Surrogate-model predictions

crystal & functional & remark & work of separation [J/m²] \\
\hline
Fm-3m Co2MnGa(100) on Pnma PtGe(001) & ML-predicted r2SCAN+rVV10 & - & 3.34 \\
Zn(0001) on a B-terminated TiB2(0001) substrate & ML-predicted r2SCAN+rVV10 & this method has passed no lab check, and failed one on pairs that react & 2.53 \\
P63/mmc Ru(10-11) on P63/mmc Sr(10-10) & ML-predicted r2SCAN+rVV10 & - & 2.56 \\
HfMo2(100)/Si3Ge(112) [diamond structure (110)] interface & ML-predicted r2SCAN+rVV10 & this method failed a lab check: work of separation & 4.58 \\
Co2MnAl(111)/NbSe2(0001) interface & ML-predicted r2SCAN+rVV10 & - & 2.21 \\
Li(110)/SrSnO3(001) interface & ML-predicted r2SCAN+rVV10 & this method failed a lab check: work of separation & 2.8 \\
I4/m Ti5Te4(110) on Ibam Ba2ZnBi2(010) & ML-predicted r2SCAN+rVV10 & this method failed a lab check: work of separation & 0.57 \\
Pt(110)/Ni3C(10-14) interface & ML-predicted r2SCAN+rVV10 & - & 4.3 \\